{"compound": "ScBi (scandium bismuthide)", "space_group": "Pnma", "system": "(010) surface", "method": "ML-r²SCAN", "work function [eV]": 4.22}
{"compound": "CuAlTe2 (copper aluminum ditelluride)", "space_group": "I-42d", "system": "interstitial Te, in the growth that favours it most", "method": "ML-r²SCAN+rVV10 with HSE06 band edges", "remark": "further charges may be stable", "midgap formation energy [eV]": 2.67}